Calculated results with some random noise added

crystal	symmetry	system	theory	E_b (positive means attraction) for Fermi energy at mid-gap [eV]
zinc-blende Si0.5Ge0.5	F-43m	silicon vacancy defect adjacent to hydrogen at an interstitial site, chemically ordered alloy	approximate HSE	1.9